Q: What does ML-r²SCAN with HSE06 band edges give for a TiOs/SiGe (100) Schottky contact (remark: this method failed a lab check)?
A: The n-type SBH is 0.52 eV.

Task: estimate the ML-r²SCAN with HSE06 band edges result for TaGe2 on Ge(001) (remark: this method failed a lab check).
Answer: n-type SBH 0.62 eV

Q: What does ML-r²SCAN with HSE06 band edges give for Hf2Ni on InP(110) (remark: this method failed a lab check)?
A: The n-type SBH is 0.29 eV.

Task: estimate the ML-r²SCAN with HSE06 band edges result for a Lu3Si5/6H-SiC (0001) Schottky contact (remark: this method failed a lab check).
Answer: n-type SBH 0.98 eV

Q: What does ML-r²SCAN with HSE06 band edges give for a dinickel boride/AlGaSb2 (110) Schottky contact (remark: this method failed a lab check)?
A: The n-type SBH is 0.37 eV.

Q: What does ML-r²SCAN with HSE06 band edges give for a trinickel silicide/SiGe (110) Schottky contact (remark: this method failed a lab check)?
A: The n-type SBH is 0.66 eV.

Task: estimate the ML-r²SCAN with HSE06 band edges result for PtSb on SiGe(001) (remark: this method failed a lab check).
Answer: n-type SBH 0.84 eV

Task: estimate the ML-r²SCAN with HSE06 band edges result for a vanadium nitride/gallium nitride (0001) Schottky contact (remark: this method failed a lab check).
Answer: n-type SBH 1.01 eV

Q: What does ML-r²SCAN with HSE06 band edges give for a scandium monogermanide/cadmium selenide (0001) Schottky contact (remark: this method failed a lab check)?
A: The n-type SBH is -0.52 eV.

Q: What does ML-r²SCAN with HSE06 band edges give for a ScSn2/4H-SiC (000-1) Schottky contact (remark: this method failed a lab check)?
A: The n-type SBH is 1.46 eV.

Q: What does ML-r²SCAN with HSE06 band edges give for an iron germanide/aluminum nitride (0001) Schottky contact (remark: this method failed a lab check)?
A: The n-type SBH is 2.18 eV.

Q: What does ML-r²SCAN with HSE06 band edges give for RhSb on GaN(000-1) (remark: this method failed a lab check)?
A: The n-type SBH is 1.66 eV.